ML estimates for known or invented materials (not first-principles results)

β-Al0.75In0.5Ga0.75O3/β-Al1.5In0.25Ga0.25O3 interface, (010) orientation, at the in-plane lattice constant of β-Al0.25Ga1.75O3
functional: an ML model of a dielectric-dependent hybrid with spin–orbit coupling
remark: this method failed a lab check
valence-band offset (β-Al0.75In0.5Ga0.75O3 minus β-Al1.5In0.25Ga0.25O3): 0.26 eV

monolayer h-BN on ZrC(100)
functional: ML-r2SCAN+rVV10
energy per unit area to separate the interface into unrelaxed slabs: 0.36 J/m2

amorphous Si0.31Se0.38S0.31
functional: ML-r2SCAN+rVV10
remark: a learned potential made the glass
formation energy E_f: -0.47 eV/atom

amorphous Si53H34N13 at 2.117 g/cm³
functional: ML-r2SCAN
remark: a learned potential made the glass
static relative permittivity: 10.6

Fe4Ni3Ir (I4/mmm, no. 139)
functional: ML-r2SCAN
bulk modulus K: 203 GPa

ZrV2O7 (C2/c, no. 15)
functional: ML-DD-RSH-CAM with spin-orbit coupling
estimated band-gap energy: 5.58 eV

amorphous Ge0.38As0.17Sb0.14Te0.31
functional: ML-r2SCAN+rVV10
remark: a learned potential made the glass
material density: 5.49 g/cc

rhombohedral GaF3(10-14)/cubic Na2Te(110) interface
functional: ML-r2SCAN+rVV10 with HSE06 band edges
valence-band offset (GaF3 minus Na2Te): -5.55 eV